Estimates for ideal, clean interfaces

{"compound": "Ti8C5(01-12)/LiAlGe(110)", "method": "surrogate r2SCAN+rVV10", "remark": "this method failed a lab check: work of separation", "work of separation [J/m²]": 2.4}
{"compound": "PtGeSe(100)/MgO(100)", "method": "surrogate r2SCAN+rVV10", "work of separation [J/m²]": 0.6}
{"compound": "R-3 Pd20Te7(11-20) on P-3m1 TiTe2(0001)", "method": "surrogate r2SCAN+rVV10", "work of separation [J/m²]": 0.9}
{"compound": "P63/mcm Zr5Si3(10-10) on Pm-3m Ba3SnO(110)", "method": "surrogate r2SCAN+rVV10", "work of separation [J/m²]": 1.4}
{"compound": "ZrS3(001)/rhombohedral Ga2O3(01-12)", "method": "surrogate r2SCAN+rVV10", "work of separation [J/m²]": 0.4}
{"compound": "NbIr3(110)/LaOS(201)", "method": "surrogate r2SCAN+rVV10", "remark": "this method failed a lab check: work of separation", "work of separation [J/m²]": 2.3}
{"compound": "Ti(10-10)/Zr2Se(010)", "method": "surrogate r2SCAN+rVV10", "work of separation [J/m²]": 3.3}
{"compound": "Al(111)/TiW(100) [bcc (100)]", "method": "surrogate r2SCAN+rVV10", "work of separation [J/m²]": 3.7}